Estimated by a model fitted to DFT

## P-6m2 WC(10-10) on Cmcm Pd3Te2(010)
surrogate r2SCAN+rVV10 results
work of separation: 2.53 J/m²

## cubic YMg(100) on top of cubic tetrairon nitride (111)
surrogate r2SCAN+rVV10 results
work of separation: 3.16 J/m²